Task: estimate the ML-r2SCAN+rVV10 with HSE06 band edges result for a Zr(10-10) contact to ML MoS₂ (remark: this method failed a lab check).
Answer: electron injection barrier 0.86 eV

Q: What does ML-r2SCAN+rVV10 with HSE06 band edges give for a PdBi₂ contact to ML GaS (remark: this method failed a lab check)?
A: The electron injection barrier is 0.38 eV.

Task: estimate the ML-r2SCAN+rVV10 with HSE06 band edges result for a NbN(100) contact to ML α-In₂Se₃ (tetrahedral In down) (remark: this method failed a lab check).
Answer: electron injection barrier 0.00 eV

Task: estimate the ML-r2SCAN+rVV10 with HSE06 band edges result for a Tl(0001) contact to ML Bi₂Se₃ (remark: this method failed a lab check).
Answer: electron injection barrier -0.89 eV

Q: What does ML-r2SCAN+rVV10 with HSE06 band edges give for a Cu₃Au(111) contact to ML antimonene (remark: this method failed a lab check)?
A: The electron injection barrier is 0.71 eV.

Task: estimate the ML-r2SCAN+rVV10 with HSE06 band edges result for a Bi(01-12) contact to ML Bi₂Se₃ (remark: this method failed a lab check).
Answer: electron injection barrier -0.75 eV

Task: estimate the ML-r2SCAN+rVV10 with HSE06 band edges result for a TaN(100) contact to ML TiS₃ (remark: this method failed a lab check).
Answer: electron injection barrier 0.02 eV

Task: estimate the ML-r2SCAN+rVV10 with HSE06 band edges result for a Ga(010) contact to ML GaTe (remark: this method failed a lab check).
Answer: electron injection barrier 0.66 eV

Q: What does ML-r2SCAN+rVV10 with HSE06 band edges give for a Sb(0001) contact to ML BiOI (remark: this method failed a lab check)?
A: The electron injection barrier is -0.25 eV.

Q: What does ML-r2SCAN+rVV10 with HSE06 band edges give for a Pd(111) contact to ML Bi₂Se₃ (remark: this method failed a lab check)?
A: The electron injection barrier is -0.49 eV.

Task: estimate the ML-r2SCAN+rVV10 with HSE06 band edges result for monolayer PtSe2 on Ti(0001) (remark: this method failed a lab check).
Answer: electron injection barrier 1.52 eV

Q: What does ML-r2SCAN+rVV10 with HSE06 band edges give for an AuAl₂(111) contact to ML MoSSe (Se side down) (remark: this method failed a lab check)?
A: The electron injection barrier is 0.73 eV.

Task: estimate the ML-r2SCAN+rVV10 with HSE06 band edges result for monolayer Bi2Se3 on ZrTe2 (remark: this method failed a lab check).
Answer: electron injection barrier -0.36 eV

Q: What does ML-r2SCAN+rVV10 with HSE06 band edges give for a Cr(110) contact to ML ZrNCl (remark: this method failed a lab check)?
A: The electron injection barrier is -0.08 eV.

Task: estimate the ML-r2SCAN+rVV10 with HSE06 band edges result for a NbSe₂ contact to ML GaTe (remark: this method failed a lab check).
Answer: electron injection barrier 1.68 eV

Task: estimate the ML-r2SCAN+rVV10 with HSE06 band edges result for a ZrSiSe contact to ML ZrNCl (remark: this method failed a lab check).
Answer: electron injection barrier 0.37 eV

Task: estimate the ML-r2SCAN+rVV10 with HSE06 band edges result for a Tl(10-10) contact to ML WS₂ (remark: this method failed a lab check).
Answer: electron injection barrier 0.32 eV

Q: What does ML-r2SCAN+rVV10 with HSE06 band edges give for a Ni(100) contact to ML HfS₂ (remark: this method failed a lab check)?
A: The electron injection barrier is 0.43 eV.

Q: What does ML-r2SCAN+rVV10 with HSE06 band edges give for a ZrN(100) contact to ML arsenene (remark: this method failed a lab check)?
A: The electron injection barrier is 0.31 eV.

Task: estimate the ML-r2SCAN+rVV10 with HSE06 band edges result for a TiSe₂ contact to ML antimonene (remark: this method failed a lab check).
Answer: electron injection barrier 1.59 eV

Task: estimate the ML-r2SCAN+rVV10 with HSE06 band edges result for a Zn(10-10) contact to ML InSe (remark: this method failed a lab check).
Answer: electron injection barrier 0.24 eV

Q: What does ML-r2SCAN+rVV10 with HSE06 band edges give for an Y(10-10) contact to ML Bi₂Te₃ (remark: this method failed a lab check)?
A: The electron injection barrier is -0.54 eV.

Task: estimate the ML-r2SCAN+rVV10 with HSE06 band edges result for an Au(111) contact to ML WSi₂N₄ (remark: this method failed a lab check).
Answer: electron injection barrier 1.56 eV

Q: What does ML-r2SCAN+rVV10 with HSE06 band edges give for a VSe₂ contact to ML ZrSe₂ (remark: this method failed a lab check)?
A: The electron injection barrier is 0.36 eV.